Machine-learning estimates, not calculations

Q: What does estimated r²SCAN+rVV10 give for the B6O(01-12)/TeO3(01-12) interface?
A: The work of separation is 5.8 J/m².

Q: What does estimated r²SCAN+rVV10 give for the CoSi2(111)/BaS(100) interface (remark: this method failed a lab check: work of separation)?
A: The work of separation is 0.75 J/m².

Task: estimate the estimated r²SCAN+rVV10 result for the monoclinic ZrO2(110)/Rb2S(111) interface.
Answer: work of separation 0.63 J/m²

Q: What does estimated r²SCAN+rVV10 give for the Mo2GaC(0001)/CuSe2(101) interface?
A: The work of separation is 3.74 J/m².

Task: estimate the estimated r²SCAN+rVV10 result for the Y2C(10-14)/WO3(001) interface (remark: this method failed a lab check: work of separation).
Answer: work of separation 3.85 J/m²

Q: What does estimated r²SCAN+rVV10 give for the Ce(001)/NbO(110) (niobium monoxide type) interface (remark: this method has passed no lab check, and failed one on pairs that react)?
A: The work of separation is 3.38 J/m².

Task: estimate the estimated r²SCAN+rVV10 result for the WTe2(001)/SrNiF6(11-20) interface (remark: this method failed a lab check: work of separation).
Answer: work of separation 0.51 J/m²

Q: What does estimated r²SCAN+rVV10 give for the ZnO2H2(001)/ferroelectric orthorhombic HfO2(110) interface?
A: The work of separation is 1.96 J/m².

Q: What does estimated r²SCAN+rVV10 give for the PtIn2(110)/TiGe2(001) interface?
A: The work of separation is 2.08 J/m².

Q: What does estimated r²SCAN+rVV10 give for P-3m1 MgI2(0001) on P63mc AlN(0001)A?
A: The work of separation is 0.27 J/m².

Q: What does estimated r²SCAN+rVV10 give for the YPd3(100)/MgF2(100) interface (remark: this method failed a lab check: work of separation)?
A: The work of separation is 0.7 J/m².

Q: What does estimated r²SCAN+rVV10 give for the AgBr(100)/GaSb(100) interface?
A: The work of separation is 0.67 J/m².

Q: What does estimated r²SCAN+rVV10 give for the SrPd2(111)/rhombohedral MoS2(0001) interface (remark: this method failed a lab check: work of separation)?
A: The work of separation is 1.22 J/m².

Q: What does estimated r²SCAN+rVV10 give for the Pt(001)/Si2N2O(010) (sinoite type) interface (remark: this method failed its lab check)?
A: The work of separation is 2.32 J/m².

Q: What does estimated r²SCAN+rVV10 give for the CoSn2(100)/cubic ZrO2(111) interface (remark: this method failed a lab check: work of separation)?
A: The work of separation is 0.5 J/m².

Task: estimate the estimated r²SCAN+rVV10 result for the ZnAl2S4(110)/SrF2(110) interface.
Answer: work of separation 0.82 J/m²

Q: What does estimated r²SCAN+rVV10 give for P6/mmm SrAg5(11-21) on P63/mmc Ti2GaC(0001)?
A: The work of separation is 2.82 J/m².

Task: estimate the estimated r²SCAN+rVV10 result for the TiW(100) [bcc (100)]/cubic ZnS(110) interface (remark: this method failed a lab check: work of separation).
Answer: work of separation 2.12 J/m²

Q: What does estimated r²SCAN+rVV10 give for the TiN(100)/KAuO2(010) interface (remark: this method failed a lab check: work of separation)?
A: The work of separation is 0.26 J/m².

Task: estimate the estimated r²SCAN+rVV10 result for Pm-3m ZrRu(111) on P4/mmm NbIr(110).
Answer: work of separation 4.96 J/m²

Q: What does estimated r²SCAN+rVV10 give for the YP(100)/TbHg(100) interface?
A: The work of separation is 1.87 J/m².

Q: What does estimated r²SCAN+rVV10 give for P4/mmm MnPt(001) on Fm-3m Au(110)?
A: The work of separation is 3.44 J/m².

Q: What does estimated r²SCAN+rVV10 give for the Pd3S(110)/Pt5Se4(001) interface?
A: The work of separation is 1.99 J/m².

Q: What does estimated r²SCAN+rVV10 give for the BaSiF6(11-20)/Fe3Al2Si3(001) interface?
A: The work of separation is 0.7 J/m².